Machine-learning estimates, not calculations

Task: estimate the ML-predicted r2SCAN+rVV10 result for the Ag(110) (Fm-3m)/Cs(110) (Im-3m) interface.
Answer: work of separation (WoS) 0.79 J m⁻²

Q: What does ML-predicted r2SCAN+rVV10 give for Cmcm NbB(001) on P63/mmc AuSn(10-11)?
A: The work of separation (WoS) is 2.64 J m⁻².

Task: estimate the ML-predicted r2SCAN+rVV10 result for the W(110) (Im-3m)/HoTl(111) (Pm-3m) interface.
Answer: work of separation (WoS) 3.13 J m⁻²

Q: What does ML-predicted r2SCAN+rVV10 give for the ZrSi2(001) (Cmcm)/CaZnF4(001) (I41/a) interface (remark: this method failed a lab check: work of separation)?
A: The work of separation (WoS) is 0.95 J m⁻².

Q: What does ML-predicted r2SCAN+rVV10 give for the Ag(100) (Fm-3m)/CaP(10-10) (P-62m) interface (remark: this method failed a lab check: work of separation)?
A: The work of separation (WoS) is 1.56 J m⁻².

Task: estimate the ML-predicted r2SCAN+rVV10 result for the TiC(100) (Fm-3m)/NiSi(111) (Pnma) interface.
Answer: work of separation (WoS) 2.74 J m⁻²

Task: estimate the ML-predicted r2SCAN+rVV10 result for the NbSb2(001) (C2/m)/TiAl3(101) (I4/mmm) interface.
Answer: work of separation (WoS) 2.9 J m⁻²

Task: estimate the ML-predicted r2SCAN+rVV10 result for the Ba(110)–ε-TaN-structured TaN(10−11) interface (remark: this method has passed no lab check, and failed one on pairs that react).
Answer: interfacial cleavage energy 1.93 J m⁻²

Task: estimate the ML-predicted r2SCAN+rVV10 result for Imm2 Cu2SnTe3(101) on P4/mmm MnPt(110).
Answer: work of separation (WoS) 1.83 J m⁻²

Q: What does ML-predicted r2SCAN+rVV10 give for P21/m Nb2Se3(10-1) on Pnma Ca3AsN(100) (remark: this method failed a lab check: work of separation)?
A: The work of separation (WoS) is 0.82 J m⁻².

Q: What does ML-predicted r2SCAN+rVV10 give for the AuSn(10-10) (P63/mmc)/GeTe(111) (Fm-3m) interface (remark: this method failed a lab check: work of separation)?
A: The work of separation (WoS) is 0.69 J m⁻².

Q: What does ML-predicted r2SCAN+rVV10 give for the Pt2B(10-10) (P63/mmc)/TiN(100) (Fm-3m) interface?
A: The work of separation (WoS) is 2.13 J m⁻².

Task: estimate the ML-predicted r2SCAN+rVV10 result for Pnma Cr3C(011) on Pnma HfSi(110).
Answer: work of separation (WoS) 4.39 J m⁻²

Q: What does ML-predicted r2SCAN+rVV10 give for the SrPd5(11-21) (P6/mmm)/TiH2(101) (I4/mmm) interface?
A: The work of separation (WoS) is 2.64 J m⁻².

Task: estimate the ML-predicted r2SCAN+rVV10 result for the CuS2(110) (Pa-3)/Zr3Al3C5(0001) (P63/mmc) interface.
Answer: work of separation (WoS) 2.35 J m⁻²

Task: estimate the ML-predicted r2SCAN+rVV10 result for the SiC2N4(100) (Pn-3m)/Li2AgSb(100) (F-43m) interface.
Answer: work of separation (WoS) 1.49 J m⁻²

Task: estimate the ML-predicted r2SCAN+rVV10 result for the HoTl(100) (Pm-3m)/Ir3Ge7(100) (Im-3m) interface.
Answer: work of separation (WoS) 3.18 J m⁻²

Q: What does ML-predicted r2SCAN+rVV10 give for the Gd2BiO2(001) (I4/mmm)/ScGe2(001) (Cmcm) interface?
A: The work of separation (WoS) is 2.14 J m⁻².

Q: What does ML-predicted r2SCAN+rVV10 give for P-6m2 WC(10-10) on Fm-3m Al(110)?
A: The work of separation (WoS) is 3.63 J m⁻².

Task: estimate the ML-predicted r2SCAN+rVV10 result for the HfSi2(021) (Cmcm)/LiI(110) (Fm-3m) interface (remark: this method failed a lab check: work of separation).
Answer: work of separation (WoS) 0.32 J m⁻²

Task: estimate the ML-predicted r2SCAN+rVV10 result for the Cu3Al(021) (Pmmn)/MgO(100) (Fm-3m) interface (remark: this method failed a lab check: work of separation).
Answer: work of separation (WoS) 0.83 J m⁻²

Task: estimate the ML-predicted r2SCAN+rVV10 result for Pm-3m NbRh3(110) on Fm-3m HfN(100).
Answer: work of separation (WoS) 3.45 J m⁻²

Q: What does ML-predicted r2SCAN+rVV10 give for the MgF2(100) (P42/mnm)/LiTaO3(11-20) (R3c) interface?
A: The work of separation (WoS) is 2.08 J m⁻².

Q: What does ML-predicted r2SCAN+rVV10 give for I41/a BaMoO4(001) on Pm-3m CsCl(100)?
A: The work of separation (WoS) is 0.57 J m⁻².

Task: estimate the ML-predicted r2SCAN+rVV10 result for the TiAl(101) (P4/mmm)/CuInS2(110) (I-42d) interface (remark: this method failed a lab check: work of separation).
Answer: work of separation (WoS) 2.05 J m⁻²

Task: estimate the ML-predicted r2SCAN+rVV10 result for the FeNi3(100) (Pm-3m)/YSb(100) (Fm-3m) interface.
Answer: work of separation (WoS) 2.43 J m⁻²

Task: estimate the ML-predicted r2SCAN+rVV10 result for the B6P(0001) (R-3m)/SrCO3(001) (Pnma) interface.
Answer: work of separation (WoS) 0.8 J m⁻²

Task: estimate the ML-predicted r2SCAN+rVV10 result for the Ba2ZnO3(001) (C2/c)/La4Ti3O12(10-14) (R-3) interface.
Answer: work of separation (WoS) 1.54 J m⁻²

Task: estimate the ML-predicted r2SCAN+rVV10 result for the AgBr(111) (Fm-3m)/CaIn2P2(0001) (P63/mmc) interface.
Answer: work of separation (WoS) 0.96 J m⁻²

Q: What does ML-predicted r2SCAN+rVV10 give for Im-3m Na(110) on P-31c Ti3O(0001)?
A: The work of separation (WoS) is 1.31 J m⁻².

Task: estimate the ML-predicted r2SCAN+rVV10 result for Pnma SrRuO3(010) on Fm-3m YN(100) (remark: this method failed a lab check: work of separation).
Answer: work of separation (WoS) 1.8 J m⁻²

Task: estimate the ML-predicted r2SCAN+rVV10 result for the MoP2(021) (Cmc21)/AlN(10-10) (P63mc) interface (remark: this method failed a lab check: work of separation).
Answer: work of separation (WoS) 1.81 J m⁻²